Rough figures, taken from calculations and perturbed at random.

The short answer is that the approximate HSE pair binding energy (Al_Si^{1+} + Ga_Si^{0} → (Al_Si–Ga_Si)^{1+}, > 0 is attractive) for the Ga_Si–Al_Si pair in quartz (SiO2) (P3221) (remark: the host may rearrange around Al_Si–Ga_Si(+1)) is 0.84 eV.
At the approximate r²SCAN level, the grain boundary segregation free energy for the Rh host with Os solute at T = 550 K is -0.04 eV.
The ΔE_c (MoTe2 relative to GeH) obtained with approximate r²SCAN+rVV10 with HSE06 band edges for a bilayer with molybdenum ditelluride on top of germanium monohydride is about -0.83 eV.
The entry for Cl_i migration in zinc-blende GaAs (F-43m, +1 charge state) records the approximate r²SCAN migration barrier in all three dimensions as 0.5 eV.
Here the grain boundary segregation free energy for the Ag host with Mg solute at T = 750 K is given by approximate r²SCAN as about 0.12 eV.
The approximate r²SCAN functional places the E_b(sol–vac) (attraction positive) for the Ag–vacancy pair moving on the Nb sublattice in bcc Nb (Im-3m) at about 0.3 eV.
Note on S_i migration in α-quartz GeO2 (P3121, neutral): upper bound for the barrier height of long-range 3-D migration with approximate r²SCAN is about 1.30 eV.
Based on approximate HSE, the pair binding energy (neutral defects, > 0 is attractive) for the Sc_Ga–In_Ga pair in wurtzite GaN is estimated at -0.16 eV.
Question: For the In0.3125Al0.3125Ga0.375As0.3125P0.6875/Zn0.6875Mg0.3125S0.1875Se0.8125 heterojunction, coherently strained to (110)-oriented Ge (remark: this method failed a lab check: barrier for electrons), what is the ΔE_c (Zn0.6875Mg0.3125S0.1875Se0.8125 relative to In0.3125Al0.3125Ga0.375As0.3125P0.6875) in approximate HSE06+SOC? Answer: -0.35 eV.
